ML estimates for possibly hypothetical materials (not first-principles results)

| compound | symmetry | system | functional | remark | result |
|---|---|---|---|---|---|
| Sr5Zn14B10 | Fmmm | (013) surface | ML-DFT-r2SCAN | - | work function 3.26 eV |
| amorphous Si37Al28Y23B12 oxynitride with 49% N | - | - | ML-r2SCAN+rVV10 | a learned potential made the glass | Young's modulus 139 GPa |
| trigonal Ca₃NSn₂ | P3̄m1 | - | ML-DFT-r2SCAN | - | phonon-limited resistivity at 300 K 44.1 μΩ cm |
| amorphous PAlOx (P:Al = 64:36) | - | - | ML-r2SCAN+rVV10 | a learned potential made the glass | density 2.48 g/cm³ |
| rhombohedral CaTiN₂ | R3̄m | carriers: holes | ML-HSE06 with spin-orbit coupling where it matters, averaged at 300 K, over all directions | - | mean hole mass in HSE06 0.39 mₑ |
| hexagonal CdS(101̄0)/IrAs₃(110) | - | - | ML-r2SCAN+rVV10 with HSE06 band edges | - | valence offset (film less substrate) -1.98 eV |
| KHgIBr2 | P21/m | - | ML-r2SCAN and r2SCAN+rVV10 | - | static dielectric constant 9.3 |
| amorphous Ga–Ge–As–Te (7 at.% Ga, 11 at.% Ge, 36 at.% As and 46 at.% Te) | - | - | ML-DFT-HSE06 | a learned potential made the glass | estimated gap without tail states 1.42 eV |
| rhombohedral Ta₄ReSi₄Au₁₅ | R3̄m | - | ML-DFT-r2SCAN | - | bulk modulus 164 GPa |
| La6Cu8Sn3Pd9 | P-3m1 | (20-21) surface | ML-DFT-r2SCAN | - | work function 3.46 eV |
| In2O2 | P-62m | (10-10) surface, from the bulk band edges | ML-DFT-HSE06 | - | ionization energy 5.64 eV |
| monoclinic YCuZn₁₁ | C2/m | - | ML-r2SCAN, quasi-harmonic to first order | - | mean linear thermal expansion at 300 K by r2SCAN 18.5 10⁻⁶/K |
| SrCaAl | C2/m | - | ML-DFT-r2SCAN | - | phonon-limited resistivity at 300 K 48 μΩ cm |
| marcasite-type OsTe₂ | - | N substituting for Te | ML-DFT-HSE06 | further charges may be stable | transition level above valence band (0/-1) 0.67 eV |
| monoclinic Al(OH)₂Br·2H₂O | C2/c | - | ML-r2SCAN and r2SCAN+rVV10 | - | electronic permittivity 2.42 |
| monoclinic CsLiSrCl₄ | P2₁/m | - | ML-r2SCAN+rVV10 | - | hole mass 2.07 m_e |